interface of β-AlIn₀.₅Ga₀.₅O₃ with β-Al₁.₂₅In₀.₅Ga₀.₂₅O₃ grown on β-Al₀.₇₅In₀.₂₅GaO₃(010) by an ML model of a dielectric-dependent hybrid + SOC (remark: this method failed a lab check) → conduction band lineup (second layer measured from the first layer) 0.38 eV
interface of β-Al₁.₅In₀.₅O₃ with β-AlGaO₃ grown on β-Al₀.₇₅Ga₁.₂₅O₃(001) by an ML model of a dielectric-dependent hybrid + SOC (remark: this method failed a lab check) → conduction band lineup (second layer measured from the first layer) 0.18 eV
interface of K₀.₅Ag₀.₅TaO₃ with Sr₀.₅Pb₀.₅TiO₃ grown on AgSbO₃(001) by an ML model of a dielectric-dependent hybrid + SOC (remark: this method failed a lab check) → conduction band lineup (second layer measured from the first layer) -0.09 eV
β-In0.5Ga1.5O3/β-Al0.25In0.5Ga1.25O3 on β-Ga2O3(−201) by an ML model of a dielectric-dependent hybrid + SOC (remark: this method failed a lab check) → conduction band lineup (second layer measured from the first layer) 0.12 eV
KNb0.75Sb0.25O3/SrZrO3 on SrTiO3(001) by an ML model of a dielectric-dependent hybrid + SOC (remark: this method failed a lab check) → conduction band lineup (second layer measured from the first layer) 2.58 eV
β-In0.25Ga1.75O3/β-Al1.25In0.25Ga0.5O3 on β-Al0.75Ga1.25O3(001) by an ML model of a dielectric-dependent hybrid + SOC (remark: this method failed a lab check) → conduction band lineup (second layer measured from the first layer) 0.86 eV
interface of β-AlGaO₃ with β-Al₀.₅In₀.₅GaO₃ grown on β-Ga₂O₃(2̄01) by an ML model of a dielectric-dependent hybrid + SOC (remark: this method failed a lab check) → conduction band lineup (second layer measured from the first layer) -0.74 eV
interface of SrSn₀.₇₅Ti₀.₂₅O₃ with PbTiO₃ grown on SrSn₀.₇₅Ti₀.₂₅O₃(001) by an ML model of a dielectric-dependent hybrid + SOC (remark: this method failed a lab check) → conduction band lineup (second layer measured from the first layer) -1.29 eV
interface of β-Al₀.₂₅In₀.₂₅Ga₁.₅O₃ with β-Al₁.₂₅In₀.₅Ga₀.₂₅O₃ grown on β-Al₀.₅Ga₁.₅O₃(001) by an ML model of a dielectric-dependent hybrid + SOC (remark: this method failed a lab check) → conduction band lineup (second layer measured from the first layer) 0.41 eV
interface of β-Al₀.₅Ga₁.₅O₃ with β-Al₁.₅In₀.₅O₃ grown on β-Al₀.₇₅Ga₁.₂₅O₃(2̄01) by an ML model of a dielectric-dependent hybrid + SOC (remark: this method failed a lab check) → conduction band lineup (second layer measured from the first layer) 0.58 eV
interface of NaTa₀.₅Sb₀.₅O₃ with PbHf₀.₂₅Ti₀.₇₅O₃ grown on Sr₀.₅Ca₀.₅TiO₃(001) by an ML model of a dielectric-dependent hybrid + SOC (remark: this method failed a lab check) → conduction band lineup (second layer measured from the first layer) -1.22 eV
interface of CaZr₀.₂₅Ti₀.₇₅O₃ with PbHf₀.₅Ti₀.₅O₃ grown on Ba₀.₅Pb₀.₅TiO₃(001) by an ML model of a dielectric-dependent hybrid + SOC (remark: this method failed a lab check) → conduction band lineup (second layer measured from the first layer) 0.25 eV
interface of β-Al₀.₅In₀.₅GaO₃ with β-Al₁.₅In₀.₂₅Ga₀.₂₅O₃ grown on β-Al₀.₅Ga₁.₅O₃(010) by an ML model of a dielectric-dependent hybrid + SOC (remark: this method failed a lab check) → conduction band lineup (second layer measured from the first layer) 1.15 eV
interface of Ba₀.₅Ca₀.₅Zr₀.₇₅Sn₀.₂₅O₃ with LaAl₀.₂₅Lu₀.₇₅O₃ grown on PbTiO₃(001) by an ML model of a dielectric-dependent hybrid + SOC (remark: this method failed a lab check) → conduction band lineup (second layer measured from the first layer) 1.47 eV
interface of BiGaO₃ with Sr₀.₅Ca₀.₅TiO₃ grown on SrTiO₃(001) by an ML model of a dielectric-dependent hybrid + SOC (remark: this method failed a lab check) → conduction band lineup (second layer measured from the first layer) -0.31 eV
β-Al1.5Ga0.5O3/β-AlGaO3 on β-Al0.25Ga1.75O3(−201) by an ML model of a dielectric-dependent hybrid + SOC (remark: this method failed a lab check) → conduction band lineup (second layer measured from the first layer) -0.39 eV